ML-DFT-r2SCAN predicts that AgAuCdSiSe4 (I-4) has a predicted volume deformation potential of the band gap aV of -2.80 eV.